Estimated by a model fitted to DFT

cubic O3Y2, Ge substituting for Y next to La substituting for Y (GeY–LaY) by ML-predicted HSE06 => binding energy (positive if they attract) (Ge_Y(-2) + La_Y(0) → Ge_Y–La_Y(-2)) 0.2 eV
hexagonal La2O3 [P-3m1, No. 164], S substituting for O next to an interstitial Mn atom (S_O–Mn_i) by surrogate HSE06 => binding energy (positive if they attract) (Fermi level at mid-gap) 0.53 eV
HfZrO4 [Pc], B on Hf's site next to P on Zr's site, an ordered alloy by surrogate HSE06 => binding energy (positive if they attract) (between neutral defects) 4.47 eV
romarchite (OSn), F substituting for O next to an interstitial Na atom (F_O–Na_i) by ML-predicted HSE06 => binding energy (positive if they attract) (F_O(+1) + Na_i(+1) → F_O–Na_i(+2)) -0.17 eV
diamond cubic Si [Fd-3m], B on Si's site next to S on Si's site by ML-estimated HSE06 => binding energy (positive if they attract) (Fermi level at the valence band's top) 0.8 eV
m-O2Zr, Mg substituting for Zr next to Nb substituting for Zr (MgZr–NbZr) by ML-HSE06 => binding energy (positive if they attract) (between neutral defects) 2.46 eV
rutile O2Ti, W substituting for Ti next to an interstitial Be atom (W_Ti–Be_i) by ML-HSE06 => binding energy (positive if they attract) (between neutral defects) 0.37 eV
sinoite (N2OSi2), F substituting for O next to an interstitial K atom (F_O–K_i) by ML-HSE06 => binding energy (positive if they attract) (Fermi level at the valence band's top) -0.64 eV
bixbyite In2O3 [Ia-3, No. 206], Ge substituting for In next to an interstitial C atom (Ge_In–C_i) by ML-estimated HSE06 => binding energy (positive if they attract) (Ge_In(+1) + C_i(+2) → Ge_In–C_i(+3)) 0.24 eV
MgO [Fm-3m, No. 225], As substituting for O next to F substituting for O (AsO–FO) by surrogate HSE06 => binding energy (positive if they attract) (As_O(0) + F_O(+1) → As_O–F_O(+1)) 0.26 eV
4H-SiC [P63mc], vanadium (V, which isn't a vacancy) on Si's site next to interstitial Cr by ML-estimated HSE06 => binding energy (positive if they attract) (vanadium_Si(0) + Cr_i(+1) → vanadium_Si–Cr_i(+1)) 1.35 eV
α-quartz GeO2, Si substituting for Ge next to an interstitial Ni atom (Si_Ge–Ni_i) by ML-predicted HSE06 => binding energy (positive if they attract) (Si_Ge(0) + Ni_i(0) → Si_Ge–Ni_i(0)) -0.02 eV
diamond-cubic Ge [Fd-3m], vacancy of Ge next to interstitial N by surrogate HSE06 => binding energy (positive if they attract) (v_Ge(-1) + N_i(0) → v_Ge–N_i(-1)) 2.28 eV
quartz (O2Si) [P3_221, No. 154], As substituting for O next to an interstitial Li atom (As_O–Li_i) by ML-estimated HSE06 => binding energy (positive if they attract) (As_O(+1) + Li_i(+1) → As_O–Li_i(+2)) -0.78 eV
zinc-blende GaSb [F-43m], P on Ga's site next to interstitial H by surrogate HSE06 => binding energy (positive if they attract) (Fermi level at the conduction band's bottom) 0.85 eV
ZrSiO4 [I41/amd], C on Zr's site next to Ca on Si's site by surrogate HSE06 => binding energy (positive if they attract) (C_Zr(0) + Ca_Si(-2) → C_Zr–Ca_Si(-2)) 1.6 eV
zinc-blende ZnSe [F-43m], Ag on Zn's site next to interstitial Ni by ML-predicted HSE06 => binding energy (positive if they attract) (Ag_Zn(-1) + Ni_i(0) → Ag_Zn–Ni_i(-1)) 0.27 eV
cubic diamond (C), C self-interstitial next to an interstitial Co atom (C_i–Co_i) by ML-HSE06 => binding energy (positive if they attract) (C_i(-1) + Co_i(0) → C_i–Co_i(-1)) 4.51 eV
wurtzite ZnO [P63mc], Lu on Zn's site next to interstitial K by ML-HSE06 => binding energy (positive if they attract) (Fermi level at the valence band's top) -0.45 eV
w-AlN, Si substituting for Al next to Sn substituting for Al (SiAl–SnAl) by ML-HSE06 => binding energy (positive if they attract) (Si_Al(+1) + Sn_Al(+1) → Si_Al–Sn_Al(+2)) -0.5 eV
wurtzite GaN [P63mc], Ag on Ga's site next to La on Ga's site by estimated HSE06 => binding energy (positive if they attract) (Ag_Ga(-1) + La_Ga(0) → Ag_Ga–La_Ga(-1)) 0.22 eV
zinc-blende GeSi, C substituting for Si next to Ga substituting for Si (CSi–GaSi), ordered alloy by ML-HSE06 => binding energy (positive if they attract) (C_Si(0) + Ga_Si(-1) → C_Si–Ga_Si(-1)) 0.09 eV
rhombohedral AlLaO3 [R-3c, No. 167], Ta substituting for La next to an interstitial Be atom (Ta_La–Be_i) by ML-estimated HSE06 => binding energy (positive if they attract) (Ta_La(-1) + Be_i(0) → Ta_La–Be_i(-1)) 1.49 eV
zinc-blende TeZn, F substituting for Te next to the Zn self-interstitial (F_Te–Zn_i) by estimated HSE06 => binding energy (positive if they attract) (F_Te(+1) + Zn_i(+2) → F_Te–Zn_i(+3)) -0.27 eV